- rhombohedral B3Hf4 (space group R-3m): ML-r²SCAN real permittivity ε′ at 633 nm 3
- orthorhombic Fe5Ge (space group Cmmm): ML-r²SCAN real permittivity ε′ at 633 nm -3
- rhombohedral Hf2Ni3Pd6Rh4Y15 (space group R-3m): ML-r²SCAN real permittivity ε′ at 633 nm -3
- orthorhombic InLa2Pd9 (space group Cmmm): ML-r²SCAN real permittivity ε′ at 633 nm -5
- rhombohedral Ce4P3 (space group R-3m): ML-r²SCAN+rVV10 real permittivity ε′ at 633 nm 6
- monoclinic N4ScY2Zr (space group P2/m): ML-r²SCAN real permittivity ε′ at 633 nm 2
- orthorhombic GaLaSr (space group Pmma): ML-r²SCAN real permittivity ε′ at 633 nm -2
- monoclinic AuP3Ta3 (space group C2/m): ML-r²SCAN real permittivity ε′ at 633 nm 5
- tetragonal FeHfMgSc (space group P4mm): ML-r²SCAN real permittivity ε′ at 633 nm 1
- orthorhombic CeCr2NP (space group Cmcm): ML-r²SCAN real permittivity ε′ at 633 nm 3
- La2Sc4SIn3 (space group P-42m): ML-r²SCAN real permittivity ε′ at 633 nm 0
- cubic CoInIrY (space group F-43m): ML-r²SCAN real permittivity ε′ at 633 nm -3
- tetragonal MgSb4Sc2 (space group P-4m2): ML-r²SCAN+rVV10 real permittivity ε′ at 633 nm 7
- rhombohedral Rh9SrTi2 (space group R-3m): ML-r²SCAN real permittivity ε′ at 633 nm -13
- Ti3Mn3C2Se2N2 (space group P3m1): ML-r²SCAN real permittivity ε′ at 633 nm 5
- CaPdRhAg2 (space group I4/mmm): ML-r²SCAN real permittivity ε′ at 633 nm -3
- tetragonal Cu3MgZn2 (space group P4/mmm): ML-r²SCAN real permittivity ε′ at 633 nm -13
- orthorhombic B6CSbZr4 (space group Pmm2): ML-r²SCAN real permittivity ε′ at 633 nm 4
- tetragonal PtTa8 (space group I4/mmm): ML-r²SCAN real permittivity ε′ at 633 nm -7
- rhombohedral ordered GeTe0.2S0.8 (space group R-3m): ML-r²SCAN real permittivity ε′ at 633 nm 14
- Y6In2N (space group Fm-3m): ML-r²SCAN+rVV10 real permittivity ε′ at 633 nm -3
- hexagonal Au3Cu6La2 (space group P-62m): ML-r²SCAN real permittivity ε′ at 633 nm -8
- tetragonal Ag4PdZn3 (space group I4/mmm): ML-r²SCAN real permittivity ε′ at 633 nm -15
- trigonal In3Ir2Pd4Y2Zr4 (space group P-3m1): ML-r²SCAN real permittivity ε′ at 633 nm 4
- tetragonal Ga4ZnZr5 (space group P4/mmm): ML-r²SCAN real permittivity ε′ at 633 nm 1
- Sr6Au5Bi (space group Cmmm): ML-r²SCAN real permittivity ε′ at 633 nm -5
- orthorhombic Sn3Zn5 (space group Cmmm): ML-r²SCAN real permittivity ε′ at 633 nm -39
- Mg4Sb2Sn (space group I4/mmm): ML-r²SCAN real permittivity ε′ at 633 nm 15
- tetragonal As5Pd6Th2 (space group I4/mmm): ML-r²SCAN real permittivity ε′ at 633 nm 1
- Be10FeNiIr8 (space group P4/mmm): ML-r²SCAN real permittivity ε′ at 633 nm -2
- monoclinic Al4Ga4InSnZn2 (space group C2/m): ML-r²SCAN real permittivity ε′ at 633 nm -39
- cubic BHfN3Zr3 (space group Pm-3m): ML-r²SCAN real permittivity ε′ at 633 nm -2